Estimates for ideal, clean interfaces

ML-estimated r2SCAN+rVV10 gives Pm-3m FeRh(111) on Pm-3n Nb3Sn(111) a work of separation W_sep of 4.32 J m-2.

ML-estimated r2SCAN+rVV10 gives the orthorhombic NiSi(111)/tetragonal In(101) interface a work of separation W_sep of 2.28 J m-2.

ML-estimated r2SCAN+rVV10 predicts that the tetragonal Ta₂Se(001)/TiSi₂(111) [Fddd] interface has a work of separation W_sep of 0.45 J m-2.

ML-estimated r2SCAN+rVV10 gives the hexagonal Ru(0001)/rhombohedral CdCN₂(112̄0) interface (remark: this method failed a lab check: work of separation) a work of separation W_sep of 1.63 J m-2.

ML-estimated r2SCAN+rVV10 gives the tetragonal ZnCN₂(110)/hexagonal MoS₂(0001) interface a work of separation W_sep of 0.29 J m-2.

ML-estimated r2SCAN+rVV10 gives the orthorhombic BaCu₂Se₂(100)/rhombohedral RbDyS₂(0001) interface a work of separation W_sep of 0.55 J m-2.

ML-estimated r2SCAN+rVV10 predicts that Cu₃Au(111) bonded to Sr₂TiO₄(001) (K2NiF4 type) (remark: this method failed a lab check: a work of adhesion's change between two substrates) has a work of separation W_sep of 0.91 J m-2.

ML-estimated r2SCAN+rVV10 gives Pm-3m HoTl(110) on R-3m Sb(0001) a work of separation W_sep of 1.17 J m-2.

ML-estimated r2SCAN+rVV10 gives Pnma Ni2Si(100) on C2/m NbTe2(10-1) a work of separation W_sep of 1.68 J m-2.

ML-estimated r2SCAN+rVV10 gives the cubic Co₂FeSi(110)/tetragonal NbPd₃(112) interface a work of separation W_sep of 3.97 J m-2.

ML-estimated r2SCAN+rVV10 predicts that the cubic V(100)/trigonal PdTe₂(0001) interface has a work of separation W_sep of 2.63 J m-2.

ML-estimated r2SCAN+rVV10 gives the tetragonal BaNb₄O₆(001)/hexagonal Tm(0001) interface a work of separation W_sep of 2.94 J m-2.

ML-estimated r2SCAN+rVV10 gives Pm-3m LaCd(110) on Fm-3m Co2FeAl(110) a work of separation W_sep of 3.11 J m-2.

ML-estimated r2SCAN+rVV10 gives the hexagonal Pt₂B(0001)/cubic PmPo(100) interface a work of separation W_sep of 2.43 J m-2.

ML-estimated r2SCAN+rVV10 gives the hexagonal Re(0001)/tetragonal RbAlF₄(100) interface (remark: this method failed a lab check: work of separation) a work of separation W_sep of 0.44 J m-2.

ML-estimated r2SCAN+rVV10 predicts that Cmcm HfSi2(001) on R-3m Sb2Te3(0001) (remark: this method failed a lab check: work of separation) has a work of separation W_sep of 0.66 J m-2.

ML-estimated r2SCAN+rVV10 predicts that the cubic FeNi₃(110)/orthorhombic BaMgF₄(010) interface (remark: this method failed a lab check: work of separation) has a work of separation W_sep of 0.6 J m-2.

ML-estimated r2SCAN+rVV10 gives the cubic V₃Sb(100)/orthorhombic BaCl₂(100) interface (remark: this method failed a lab check: work of separation) a work of separation W_sep of 0.93 J m-2.

ML-estimated r2SCAN+rVV10 predicts that the cubic LuPd(110)/tetragonal SnO₂(101) interface (remark: this method failed a lab check: work of separation) has a work of separation W_sep of 3.49 J m-2.

ML-estimated r2SCAN+rVV10 gives the trigonal Ti₆O(0001)/orthorhombic Ni₃B(010) interface a work of separation W_sep of 5.8 J m-2.

ML-estimated r2SCAN+rVV10 predicts that the cubic NbIr₃(110)/tetragonal CuGaS₂(101) interface (remark: this method failed a lab check: work of separation) has a work of separation W_sep of 2.39 J m-2.

ML-estimated r2SCAN+rVV10 predicts that the hexagonal SrIn₂P₂(0001)/cubic Cs₂PtCl₆(111) interface has a work of separation W_sep of 0.7 J m-2.

ML-estimated r2SCAN+rVV10 predicts that the hexagonal Tl(101̄0)/tetragonal Cu₂ZnSnS₄(100) interface (remark: this method failed a lab check: work of separation) has a work of separation W_sep of 1.03 J m-2.

ML-estimated r2SCAN+rVV10 predicts that P63/mmc ZrNi3(10-10) on Fm-3m Ag(111) has a work of separation W_sep of 2.96 J m-2.